Machine-learning estimates, not calculations

crystal; functional; remark; work of separation W_sep [J m-2]
tetragonal Y₂BiO₂(103) on a hexagonal Pt₂B(0001) substrate; surrogate r2SCAN+rVV10; -; 2.11
cubic YH₂(111) on a SiC(100) [F-43m] substrate; surrogate r2SCAN+rVV10; this method failed a lab check: work of separation; 3.93
hexagonal Hf(0001) on a tetragonal Nb₅Se₄(110) substrate; surrogate r2SCAN+rVV10; -; 2.56
cubic LaSn₃(111) on a trigonal SiTe₂(10-10) substrate; surrogate r2SCAN+rVV10; -; 0.76
cubic BaZrO₃(100) on an orthorhombic KNbO₃(100) substrate; surrogate r2SCAN+rVV10; -; 1.04
P6/mmm MgB2(0001) on R-3m KYS2(0001); surrogate r2SCAN+rVV10; this method failed a lab check: work of separation; 0.58
orthorhombic SrRuO₃(100) on an anti-ThCr2Si2-type Gd₂BiO₂(001) substrate; surrogate r2SCAN+rVV10; -; 3.36
monoclinic Co₂Al₉(001) on an orthorhombic ZrSi(010) substrate; surrogate r2SCAN+rVV10; -; 3.53
rhombohedral LaCuO₃(01-12) on a tetragonal WSi₂(110) substrate; surrogate r2SCAN+rVV10; -; 4.35
tetragonal TiAl₃(001) on an orthorhombic MoO₃(100) substrate; surrogate r2SCAN+rVV10; this method failed a lab check: work of separation; 3.1
AgMg(110)–α-silicon nitride-type Si₃N₄(10−10) interface; surrogate r2SCAN+rVV10; this method failed its lab check; 2.22
rock-salt GdSb(100) on a fcc Pd(100) substrate; surrogate r2SCAN+rVV10; -; 3.12
I4/mmm TiGa3(001) on Fm-3m ZrN(100); surrogate r2SCAN+rVV10; -; 1.96
Sb(0001)–Ti-terminated CaTiO₃(010) interface; surrogate r2SCAN+rVV10; this method failed a lab check: a work of adhesion's change between two substrates; 0.36
hexagonal Zr(10-11) on a tetragonal V₃B₂(110) substrate; surrogate r2SCAN+rVV10; -; 4.94
tetragonal CoPt(001) on a cubic Cu₃TaSe₄(100) substrate; surrogate r2SCAN+rVV10; this method failed a lab check: work of separation; 1.87
cubic Li₂S(110) on an α-Nd₂S₃(101) substrate; surrogate r2SCAN+rVV10; -; 0.67
P6/mmm LaCu2(10-11) on P4/mmm NbIr(101); surrogate r2SCAN+rVV10; -; 2.86
tetragonal CuMnAs(100) on a zircon-type YVO₄(100) substrate; surrogate r2SCAN+rVV10; this method failed a lab check: work of separation; 0.87
tetragonal Ir₃Si(110) on an orthorhombic Ca₂Ge(001) substrate; surrogate r2SCAN+rVV10; this method failed a lab check: work of separation; 3.03
cubic CoAl₂O₄(100) on a cubic AlP(110) substrate; surrogate r2SCAN+rVV10; -; 3.04
tetragonal NiF₂(110) on a 4H-CdBr₂(0001) substrate; surrogate r2SCAN+rVV10; -; 0.21
CaFe2O4-type SrIn₂O₄(001) on a Ruddlesden-Popper Ba₂ZrS₄(001) substrate; surrogate r2SCAN+rVV10; -; 0.99
rhombohedral CsICl₂(01-12) on a hexagonal GaN(0001)A substrate; surrogate r2SCAN+rVV10; -; 1.02